| Formula | Space group | Functional | Remark | Result |
|---|---|---|---|---|
| a-Ta0.37Ga0.33Bi0.3O1.87 | - | ML-r2SCAN+rVV10 | a learned potential made the glass | mean cation coordination number 5.2 |
| I5PdRb2 | Cmmm, #65 | ML-r2SCAN+rVV10 | - | Im ε_inter at ħω = 1.25 eV 1.3 |